# Machine-learning estimates for real and hypothetical materials (not simulated directly)

(001) GdCuZn4 surface (Pmma, No. 51)
functional: ML-DFT-r2SCAN
vacuum work function: 3.47 eV

(101) Li2Sn8IrPt surface (I4/mmm, No. 139)
functional: ML-DFT-r2SCAN
vacuum work function: 3.92 eV

(11-20) CaAgHg surface (P63mc, No. 186)
functional: ML-DFT-r2SCAN
vacuum work function: 3.50 eV

(001) La2SnO surface (P21/c, No. 14)
functional: ML-DFT-r2SCAN
vacuum work function: 2.53 eV